Machine-learning estimates, not calculations

At the surrogate r2SCAN+rVV10 level, Fm-3m Pt(111) on Pm-3m YZn(100) shows a work of interfacial separation of 5.03 J m-2.
According to surrogate r2SCAN+rVV10, P63/mmc Ti2AlN(0001) on I41md NbAs(001) has a work of interfacial separation of 4.51 J m-2.
At the surrogate r2SCAN+rVV10 level, Fm-3m Pt(111) on Cmcm ZrGe2(001) shows a work of interfacial separation of 3.83 J m-2.
At the surrogate r2SCAN+rVV10 level, fcc Pd(110) with a cubic YZn(110) overlayer shows a work of interfacial separation of 4.33 J m-2.
According to surrogate r2SCAN+rVV10, β′-TaRu(101) with a cubic SrHg(111) overlayer has a work of interfacial separation of 2.15 J m-2.
According to surrogate r2SCAN+rVV10, anti-ThCr2Si2-type La2BiO2(101) with a hexagonal YGa2(0001) overlayer has a work of interfacial separation of 2.12 J m-2.
At the surrogate r2SCAN+rVV10 level, Fm-3m Rh2P(111) on Fm-3m LaSb(100) shows a work of interfacial separation of 1.87 J m-2.
At the surrogate r2SCAN+rVV10 level, orthorhombic GeSe(100) with an anti-Ruddlesden–Popper Ca4Bi2O(001) overlayer shows a work of interfacial separation of 0.66 J m-2.
According to surrogate r2SCAN+rVV10, monoclinic V2O5(001) with a 1T-PtTe2(0001) overlayer (remark: this method failed a lab check: work of separation) has a work of interfacial separation of 0.39 J m-2.
According to surrogate r2SCAN+rVV10, W5Si3(101) with a RuAl(110) overlayer (remark: this method has passed no lab check, and failed one on pairs that react) has a work of separation (WoS) of 4.29 J m-2.
At the surrogate r2SCAN+rVV10 level, W5Si3(101) with an Os(0001) overlayer (remark: this method has passed no lab check, and failed one on pairs that react) shows a work of separation (WoS) of 5.36 J m-2.
At the surrogate r2SCAN+rVV10 level, OsO2(110) with a Sr(111) overlayer (remark: this method has passed no lab check, and failed one on pairs that react) shows a work of separation (WoS) of 2.94 J m-2.